Estimates for ideal, clean interfaces

1. rhombohedral potassium lanthanum sulfide (10-14)/cubic gallium antimonide (110) interface: ML-estimated r²SCAN+rVV10 interface separation energy 0.47 J/m^2
2. rhombohedral GST124(0001)/CsCl-type thallium chloride (110) interface: ML-estimated r²SCAN+rVV10 interface separation energy 0.3 J/m^2
3. rhombohedral Pt2Te3(0001)/tetragonal Nb4O5(201) interface: ML-estimated r²SCAN+rVV10 interface separation energy 1.11 J/m^2
4. D03 LaMg3(110)/tetragonal trinickel phosphide (100) interface: ML-estimated r²SCAN+rVV10 interface separation energy 3.05 J/m^2
5. B2 YAg(111)/trigonal zirconium diselenide (0001) interface: ML-estimated r²SCAN+rVV10 (remark: this method failed a lab check: work of separation) interface separation energy 1.73 J/m^2
6. osmium(0001) in contact with zinc oxide (11−20) (wurtzite type): ML-estimated r²SCAN+rVV10 (remark: this method failed a lab check: a work of adhesion's change between two substrates) work of interfacial separation per unit area 1.89 J/m^2
7. tetragonal tungsten disilicide (110)/tetragonal PdHg(110) interface: ML-estimated r²SCAN+rVV10 interface separation energy 2.76 J/m^2
8. orthorhombic Cu2SnTe3(010)/cubic K2Pt(110) interface: ML-estimated r²SCAN+rVV10 (remark: this method failed a lab check: work of separation) interface separation energy 0.94 J/m^2
9. orthorhombic dinickel germanide (001)/rhombohedral NaHoS2(0001) interface: ML-estimated r²SCAN+rVV10 (remark: this method failed a lab check: work of separation) interface separation energy 0.86 J/m^2
10. Fm-3m Ag(111) on I4/mmm Hf3Te2(001): ML-estimated r²SCAN+rVV10 interface separation energy 0.79 J/m^2
11. zircon-type terbium vanadate (110)/hexagonal gallium nitride (10-10) interface: ML-estimated r²SCAN+rVV10 interface separation energy 1.08 J/m^2
12. cerium(111) in contact with tantalum pentoxide (110) (B-type pentoxide type): ML-estimated r²SCAN+rVV10 (remark: this method failed a lab check: a work of adhesion's change between two substrates) work of interfacial separation per unit area 2.37 J/m^2
13. rock-salt lithium iodide (110)/hexagonal lanthanum fluoride selenide (0001) interface: ML-estimated r²SCAN+rVV10 interface separation energy 0.55 J/m^2
14. L12 HfIr3(111)/hexagonal molybdenum mononitride (11-20) interface: ML-estimated r²SCAN+rVV10 interface separation energy 4.53 J/m^2
15. cubic trimolybdenum silicide (110)/cubic barium selenide (100) interface: ML-estimated r²SCAN+rVV10 (remark: this method failed a lab check: work of separation) interface separation energy 1.38 J/m^2
16. P63mc KSnAs(10-10) on Cmcm Sr3Sn2O7(100): ML-estimated r²SCAN+rVV10 interface separation energy 0.72 J/m^2
17. P63/mmc Ti3AlC2(0001) on Pnma IrSi(010): ML-estimated r²SCAN+rVV10 interface separation energy 4.9 J/m^2
18. tetragonal terbium oxytelluride (103)/PuBr3-type dysprosium chloride (010) interface: ML-estimated r²SCAN+rVV10 interface separation energy 0.82 J/m^2
19. scheelite calcium tungstate (112)/tetragonal nickel fluoride (100) interface: ML-estimated r²SCAN+rVV10 interface separation energy 0.8 J/m^2
20. P63/mmc Ti(10-11) on P63/mmc Ti3Al(20-21): ML-estimated r²SCAN+rVV10 interface separation energy 4.65 J/m^2
21. Pnma YCuS2(100) on Pnnm RuSb2(010): ML-estimated r²SCAN+rVV10 interface separation energy 0.54 J/m^2
22. Sr(111) on B-ended MoB2(0001) (rhombohedral MoB2 structure): ML-estimated r²SCAN+rVV10 (remark: this method has passed no lab check, and failed one on pairs that react) work of interfacial separation per unit area 2.92 J/m^2
23. tantalum nitride (11-20) (P-62m)/fcc silver(100) interface: ML-estimated r²SCAN+rVV10 interface separation energy 1.58 J/m^2
24. hexagonal nickel antimonide (10-11)/zinc-blende beryllium telluride (100) interface: ML-estimated r²SCAN+rVV10 (remark: this method failed a lab check: work of separation) interface separation energy 1.45 J/m^2